Estimates from a network trained on simulations for known or invented materials:

crystal, symmetry, system, functional, remark, result
tetragonal NaYSi₄, #119, "interstitial Y (Yᵢ) diffusion, path: the easiest", ML-r²SCAN on a learned potential's paths, -, migration barrier 0.79 eV
Cd3ZnO4, Pmn21, interstitial Zn, ML-hybrid DFT (HSE06), further charges may be stable, transition level above valence band (+1/0) 1.30 eV
trigonal HfVGaN, #164, -, ML-DFT (r2SCAN), -, plasma frequency 3.11 eV
triclinic HgZnSi₂As₃P, #1, -, ML-r²SCANh, without LO-TO splitting, highest zone-center phonon 449 cm⁻¹
hexagonal Al₆NiIn₂, #189, -, ML-DFT (r2SCAN), -, shear modulus 29.8 GPa
amorphous B87Mo13 oxynitride with 28% N, -, -, ML-r²SCAN+rVV10, a learned potential made the glass, formation energy -2.00 eV/atom
rhombohedral SrCo₆Mn, #166, -, ML-DFT (r2SCAN), -, bulk modulus 98 GPa
hexagonal FeWO₃(OH)₃, #173, (10-10) slab, ML-r²SCAN+rVV10, -, surface energy 0.66 J/m²
FeAs₂(101)/HgCdTe₂(100) [zincblende (110)] interface, -, -, ML-r²SCAN+rVV10 with HSE06 band edges, -, valence offset (film less substrate) 0.07 eV
amorphous SiO₂–HfO₂ dielectric stack incorporating a layer of Sr–Gd–O with cation fractions of 75% Sr and 25% Gd, -, -, ML-DFT (r2SCAN), a learned potential made the glass; this method failed a lab check; the HfO2 is largely crystalline, threshold shift -1.007 V
HgZr4N3, R3m, -, ML-DFT (r2SCAN), -, formation energy -1.50 eV per atom
"RbH(100)/CaTe(100) interface, lattice match 2", -, -, ML-r²SCAN+rVV10 with HSE06 band edges, -, valence offset (film less substrate) -1.64 eV
monoclinic C₁₃H₂₃SeN₂, #4, -, ML-r²SCAN+rVV10, -, electron effective mass 6.7 electron masses
glassy 83GeO₂-17In₂O₃ (mol%), -, -, ML-r²SCAN+rVV10, a learned potential made the glass, density 4.90 g/cm³
Ga2TeS2, I41md, I on Te's site, ML-DD-RSH-CAM, further charges may be stable, transition level above valence band (0/-1) 2.47 eV
monoclinic NaBiNiWO₆, #7, (001) slab, ML-DFT (r2SCAN), -, ionization energy 5.40 eV
Os(0001)/monolayer InSe, -, -, ML-r²SCAN+rVV10, -, unrelaxed work of separation 2.15 J/m²
glassy 32.8Ta₂O₅-23.4Al₂O₃-43.8SiO₂ (mol%), -, -, ML-hybrid DFT (HSE06), a learned potential made the glass, estimated gap with tail states 4.87 eV
cubic Ti₃DyC₄, #221, -, ML-DFT (r2SCAN), -, plasma frequency 5.01 eV
orthorhombic SLAO, #19, (102) slab, ML-DFT (r2SCAN), -, ionization energy 4.83 eV
monolayer HfSe2 on 1T-TaSe2, -, -, ML-r²SCAN+rVV10, -, unrelaxed work of separation 0.26 J/m²
orthorhombic CaMgSb₂, #57, (001) slab, ML-r²SCAN+rVV10, -, surface energy 0.67 J/m²
monoclinic Ga₂F₅, #15, -, ML-r²SCAN and HSE06, -, static dielectric constant 11.3
amorphous Cr58B15Si27 at 3.372 g/cm³, -, -, ML-r²SCAN+rVV10, a learned potential made the glass, formation energy 0.30 eV/atom
TiTcSn, I4mm, -, ML-DFT (r2SCAN), -, bulk modulus 160 GPa
monoclinic P₇H₇N₃O, #14, -, ML-r²SCAN+rVV10, -, hole mass 2.74 m_e
orthorhombic NiB₅O₇F₃, #36, -, ML-DFT (r2SCAN), -, electronic permittivity 2.40
monoclinic Ba₆Ac₂Cu₃Sn, #10, -, ML-DFT (r2SCAN), -, phonon-limited resistivity at 300 K 144 μΩ cm
In₀.₅₆₂₅Ga₀.₄₃₇₅As₀.₆₈₇₅Sb₀.₃₁₂₅–InₓGa₁₋ₓAs (x = 0.4375) heterointerface on a (110) AlAs₀.₁₂₅Sb₀.₈₇₅ substrate, -, -, ML-HSE06 + SOC, this method failed a lab check, electron barrier from the first layer into the second -0.26 eV
CaCdBe2F8, I-4m2, -, ML-DFT (r2SCAN), -, electron effective mass 0.66 electron masses
trigonal LiCaCuS₂, #156, "(01-11) slab, from the bulk band edges", ML-DFT (r2SCAN), -, ionization energy 3.92 eV
Mg3IrO6, R3, -, ML-DFT (r2SCAN), -, electron effective mass 2.70 electron masses